Surrogate-model predictions

tetrapalladium sulfide (100)/zinc fluoride (100) by estimated r2SCAN+rVV10 (remark: this method failed a lab check: work of separation) => work of separation (WoS) 0.65 J/m^2
pentamolybdenum trisilicide (100)/sodium(100) by estimated r2SCAN+rVV10 => work of separation (WoS) 1.37 J/m^2